| Formula | Symmetry | Theory | Shear modulus G [GPa] |
|---|---|---|---|
| tetragonal titanium dibromide | No. 139 | ML-r2SCAN | 8.8 |
| orthorhombic AuGaSc₄Sr₃O₃ | No. 63 | ML-r2SCAN | 39.5 |
| cubic Cu₂₇WSi₂₆ | No. 221 | ML-r2SCAN | 41.0 |
| orthorhombic AlBaNaO₃ | No. 26 | ML-r²SCAN+U | 38.2 |
| monoclinic AgPdCa₄ | No. 15 | ML-r2SCAN | 11.5 |
| tetragonal In₅Co₂ | No. 127 | ML-r2SCAN | 41.8 |
| BaCa2V5AgO14 | P21/c | ML-r²SCAN+U | 35.8 |
| rhombohedral lanthanum formate | No. 160 | ML-r2SCAN | 28.1 |
| triclinic Mg₃H₆C₄O₄ | No. 2 | ML-r²SCAN+rVV10 | 21.9 |
| KHf8Zr4N16 | P1 | ML-PBEsol | 58 |
| cubic NbTiLaKO₆ | No. 216 | ML-r2SCAN | 105 |
| monoclinic Al₄Be₅CsB₁₁O₂₈ | No. 3 | ML-r2SCAN | 124 |
| Mg3ZnAc8S16 | P-4m2 | ML-r²SCAN+rVV10 | 27.0 |
| orthorhombic VRaOF₄ | No. 43 | ML-r²SCAN+U | 24.2 |
| SrGeN | P3 | ML-r²SCAN+rVV10 | 30.1 |
| triclinic Hf₄Hg₃K₂SiO₁₄ | No. 2 | ML-r²SCAN+U | 41.9 |